Machine-learning estimates, not calculations

Calculations on Sr on In's site next to Ta on In's site in bixbyite In2O3 (Ia-3) with ML-HSE06 yield a binding energy with the Fermi level at the host's own trapped hole's level of 0.21 eV.
Calculations on Ge on the C sublattice and an empty C lattice site side by side in diamond with surrogate HSE06 (remark: shallow levels aren't counted) yield a -1/-2 charge-state transition energy above the VBM of 3.04 eV.
With ML-estimated HSE06, we obtain for a nearest-neighbor pair of a P_Al substitution and Mg in place of one Al atom in θ-Al2O3 (remark: shallow levels aren't counted) a distance of the -1/-3 level below the conduction band of 0.32 eV.
Calculations on Fe in place of one In atom paired with P at a Ga site in InGaZnO4 (P2/m) (an ordered alloy) with estimated HSE06 yield a reaction energy gain for Fe_In(-1) + P_Ga(+2) → Fe_In–P_Ga(+1) of 0.74 eV.
With ML-HSE06, we obtain for an extra H atom between lattice sites directly beside substitutional Ta on the Zn site in ZnTe (F-43m) a binding energy with pair and constituents neutral of 2.41 eV.
Calculations on a Be interstitial beside Y in place of one Ga atom in wurtzite GaN (P63mc) with ML-estimated HSE06 yield a binding energy (positive if they attract) (between neutral defects) of 0.37 eV.
With ML-predicted HSE06, we obtain for a complex of substitutional gallium on the zinc sublattice and antimony replacing a zinc atom in wurtzite ZnO (remark: shallow levels aren't counted) a position of the +3/+2 level above the VBM of 1.25 eV.
Calculations on a complex of Sr at a site normally held by B and S on the N sublattice at nearest-neighbour separation in cubic BN with surrogate HSE06 yield a complex binding energy for total charge +1 of 0.53 eV.
With ML-predicted HSE06, we obtain for Be on Zr's site next to La on Hf's site in Hf0.5Zr0.5O2 in hafnia's polar orthorhombic form, with Hf and Zr in alternate (001) planes an energy lowering upon pairing, Be_Zr(+1) + La_Hf(-1) → Be_Zr–La_Hf(0) of 1.61 eV.
With ML-estimated r2SCAN, we obtain for interstitially diffusing W with charge +3 in quartz-type GeO2 a hopping barrier for long-range diffusion of 1.48 eV.
Calculations on a pair made of a vanadium interstitial defect and substitutional Si on the Zr site in monoclinic ZrO₂ with ML-estimated HSE06 yield a binding energy of the complex (positive if bound) for Si_Zr• + vanadiumᵢ••• -> (Si_Zr–vanadiumᵢ)•••• of 0.63 eV.
With ML-predicted HSE06, we obtain for a complex of the C-on-Ga substitution and one Mo atom in place of a host Ga atom at nearest-neighbour separation in β-Ga2O3 a binding energy (positive if they attract) (C_Ga(+1) + Mo_Ga(+2) → C_Ga–Mo_Ga(+3)) of 0.04 eV.
With surrogate HSE06, we obtain for interstitial manganese beside a fluorine interstitial in zinc-blende GaP a defect-pair binding energy for F_i(-1) + Mn_i(+1) → F_i–Mn_i(0) of 0.87 eV.
Calculations on a nearest-neighbor pair of S replacing an As atom and F replacing an As atom in cubic AlAs with ML-predicted HSE06 yield a complex binding energy, F_As(-2) + S_As(+1) → F_As–S_As(-1) of 1.19 eV.
With ML-estimated HSE06, we obtain for the 1NN complex of C at a site normally held by Hf with an extra F atom between lattice sites in monoclinic HfO2 a complex binding energy with E_F at the host's own trapped hole's level of 0.57 eV.
With ML-estimated r2SCAN, we obtain for Be interstitial, q = +2 in BAs (F-43m) (zinc-blende) a migration barrier of 1.05 eV.
With ML-estimated HSE06, we obtain for the W_In-O_i pair in CuAu-I ordered InGaAs2 (P-4m2) (an ordered alloy) an energy gain upon W_In(+2) + O_i(0) → W_In–O_i(+2) of 0.25 eV.
With estimated HSE06, we obtain for the nearest-neighbour pair of one Al atom in place of a host La atom and C at a site normally held by La in hexagonal La2O3 an energy released by the reaction Al_La(+1) + C_La(+1) → Al_La–C_La(+2) of 0.65 eV.
Calculations on a C atom occupying a P site paired with a K atom occupying an In site in zinc-blende InP with ML-HSE06 yield a binding energy (positive if they attract) (C_P(-1) + K_In(0) → C_P–K_In(-1)) of 0.62 eV.
With ML-predicted HSE06, we obtain for a P_O substitution paired with a Li atom at an interstitial site in quartz (SiO2) (P3221) a binding energy (attraction positive) for P_O(0) + Li_i(+1) → P_O–Li_i(+1) of 0.24 eV.
With estimated HSE06, we obtain for interstitial Li paired with W at a site normally held by Ga at nearest-neighbour distance in zinc-blende GaSb (F-43m) a binding energy (positive if they attract) (between neutral defects) of 0.5 eV.
Calculations on a nearest-neighbor pair of indium replacing a silicon atom and carbon at a nitrogen site in β-Si3N4 with estimated HSE06 (remark: shallow levels aren't counted) yield a transition level for -1/-2 relative to the VBM of 3.11 eV.
Calculations on the 1NN complex of the Si vacancy with substitutional W on the Si site in zinc-blende SiGe (an ordered alloy) with ML-HSE06 (remark: shallow levels aren't counted) yield a transition level above valence band (0/-1) of 0.65 eV.
With ML-estimated HSE06, we obtain for the nearest-neighbour pair of Zn at a site normally held by Al and one Li atom in place of a host Al atom in rhombohedral LaAlO3 a E_B (neutral) of 0.52 eV.